# Surrogate-model predictions for materials that may not exist (not simulated directly)

According to ML-r2SCAN, Al2Si9 (I4/mcm) has a predicted band gap Eg of 0.00 eV. At the ML-r2SCAN+rVV10 level, KIn5S8 (Fmmm) shows a predicted band gap Eg of 1.59 eV. According to an ML model of a dielectric-dependent hybrid + SOC, the β-Ga2O3/β-In0.5Al1.5O3 heterojunction (substrate: β-Al1.25Ga0.75O3(010)) (remark: this method failed a lab check) has a conduction band offset (second layer relative to the first layer) of 0.77 eV. According to ML-PBEsol, Ti5O7 (C2/m) has a shear elastic modulus of 99 GPa.